Estimates for ideal, clean interfaces

formula, method, remark, work of separation W_sep [J m⁻²]
Ag2BaSnSe4(010) covered by Sb2TeSe2(0001), ML-r2SCAN+rVV10, -, 0.24
Ti2GaC(0001) covered by Nb3Au(111), ML-r2SCAN+rVV10, -, 3.76
AgYTe2(100) covered by ZnF2(101), ML-r2SCAN+rVV10, -, 0.85
Ta2Ni(110) covered by In(001), ML-r2SCAN+rVV10, -, 3.07
Fm-3m LaS(100) on Pbam PbZrO3(001), ML-r2SCAN+rVV10, this method failed a lab check: work of separation, 2.08
InOF(101) covered by IrSi(101), ML-r2SCAN+rVV10, this method failed a lab check: work of separation, 1.14
Zr(10-11) covered by Cu2SnTe3(121), ML-r2SCAN+rVV10, -, 2.66
Na(110) on MgGa2O4(001) (spinel structure), ML-r2SCAN+rVV10, this method failed a lab check: a work of adhesion's change between two substrates, 0.61
P63/mmc Mg(10-11) on F-43m NbRuSb(110), ML-r2SCAN+rVV10, this method failed a lab check: work of separation, 2.06
SrPd2(111) covered by MgB2(0001), ML-r2SCAN+rVV10, -, 3.14
FeF2(101) covered by tetragonal MoO2(100), ML-r2SCAN+rVV10, this method failed a lab check: work of separation, 1.66
ZnIn2Te4(001) covered by Co2Al9(001), ML-r2SCAN+rVV10, this method failed a lab check: work of separation, 1.29
I4/mmm NbGa3(001) on P6/mmm LaGa2(0001), ML-r2SCAN+rVV10, -, 2.51
fcc Co(111) covered by MgAu(110), ML-r2SCAN+rVV10, -, 2.71
Sn(110) covered by ZrB2(11-20), ML-r2SCAN+rVV10, -, 2.28
MgGeAs2(100) covered by BaTe2(101), ML-r2SCAN+rVV10, -, 0.92
BeO(10-10) covered by LuTaO4(010), ML-r2SCAN+rVV10, -, 0.63
Ti2AlC(0001) covered by NiSi2(110), ML-r2SCAN+rVV10, -, 4.34
LaMg3(100) covered by Ti(0001), ML-r2SCAN+rVV10, -, 2.41
OsSb2(110) covered by ScAuSn(110), ML-r2SCAN+rVV10, -, 1.81
SnTe(100) covered by Nb2Se(100), ML-r2SCAN+rVV10, this method failed a lab check: work of separation, 1.17
P-4m2 CdZnTe2(112) [zincblende (110)] on R-3m CaCN2(01-12), ML-r2SCAN+rVV10, -, 0.36
Ta2Ni(211) covered by TiIr3(100), ML-r2SCAN+rVV10, -, 6.21
LaPd3(110) covered by W5Si3(110), ML-r2SCAN+rVV10, -, 3.59
Cu2SnTe3(010) covered by TaB2(10-11), ML-r2SCAN+rVV10, -, 1.3
Bi(0001) on BeAl2O4(100) (olivine structure), ML-r2SCAN+rVV10, this method failed a lab check: a work of adhesion's change between two substrates, 0.56
TbAs(100) covered by NbRh3(110), ML-r2SCAN+rVV10, -, 2.85
LiTl(100) covered by YZn(100), ML-r2SCAN+rVV10, -, 2.48
Fm-3m Cu(111) on C2/m Sr2Ru3O10(100), ML-r2SCAN+rVV10, -, 1.5
PbO(100) covered by Bi2OS2(001), ML-r2SCAN+rVV10, -, 0.34
TbHg(100) covered by V3Si(110), ML-r2SCAN+rVV10, -, 3.44
Im-3m Cr(100) on Fm-3m LaSb(100), ML-r2SCAN+rVV10, -, 1.46